Estimates for ideal, clean interfaces

ML-predicted r2SCAN+rVV10 gives R3̄m B₁₃C₂(011̄5) with a Pm3̄m YbIn(110) overlayer a W_sep of 2.72 J/m^2.